orthorhombic Ag5Ca3Cu3In3Pd3 (#46); ML-r2SCAN meta-GGA; plasma energy: 4.5 eV
rhombohedral Mn3NiRh2 (#166); ML-r2SCAN meta-GGA; plasma energy: 3.2 eV
ScSn2 (P6222); ML-r2SCAN meta-GGA; plasma energy: 4.3 eV
hexagonal AuGe2S6Te3Zn5 (#187); ML-r²SCAN+rVV10; plasma energy: 1.8 eV
monoclinic Au2Mg8Ni (#12); ML-r2SCAN meta-GGA; plasma energy: 5.9 eV
tetragonal MgNSbSr2 (#123); ML-r²SCAN+rVV10; plasma energy: 0.9 eV
hexagonal CMgSc2 (#194); ML-r2SCAN meta-GGA; plasma energy: 3.0 eV
orthorhombic ordered Ta0.75Nb0.25Ge4O (#65); ML-r2SCAN meta-GGA; plasma energy: 2.1 eV
rhombohedral AuNiSe2 (#166); ML-r2SCAN meta-GGA; plasma energy: 2.8 eV
monoclinic Al8Mn2NiPd (#12); ML-r2SCAN meta-GGA; plasma energy: 3.1 eV
Ni3CuGa (Pnma); ML-r2SCAN meta-GGA; plasma energy: 3.9 eV
Sr2Be2Al5CoW9 (P-4m2); ML-r2SCAN meta-GGA; plasma energy: 2.8 eV
La2Ir4BiP3 (P-4m2); ML-r2SCAN meta-GGA; plasma energy: 3.2 eV
rhombohedral Mg3O5Ru (#148); ML-r²SCAN+rVV10; plasma energy: 0.7 eV
trigonal In2IrPd3Y2 (#156); ML-r2SCAN meta-GGA; plasma energy: 4.4 eV
monoclinic Ag11LaScZr (#12); ML-r²SCAN, from the Fermi surface; mean plasma energy ħω_p: 3.4 eV
CPt5Al (P4/mmm); ML-r2SCAN meta-GGA; plasma energy: 3.9 eV
trigonal Cu7LiNi4 (#162); ML-r2SCAN meta-GGA; plasma energy: 5.1 eV
trigonal GaMnRh2RuSi (#156); ML-r2SCAN meta-GGA; plasma energy: 3.7 eV
cubic Ga4Li8Nb4Ru (#229); ML-r2SCAN meta-GGA; plasma energy: 3.0 eV
tetragonal AgAu6Sn (#123); ML-r2SCAN meta-GGA; plasma energy: 6.6 eV
Cu6GaCo2 (P-62m); ML-r2SCAN meta-GGA; plasma energy: 4.3 eV
Ba2YRh4Sb3 (P-4m2); ML-r2SCAN meta-GGA; plasma energy: 2.6 eV
monoclinic Au3CoMnPd17Sn6 (#4); ML-r2SCAN meta-GGA; plasma energy: 3.1 eV